Values estimated by a neural network for materials that may not exist (not calculations).

Within ML-r²SCAN, Pt5InSi (space group P4/mmm) (remark: probably metallic, and in good metals electrons carry most of the heat) is found to have an amorphous limit of the lattice thermal conductivity of 0.756 W/m·K.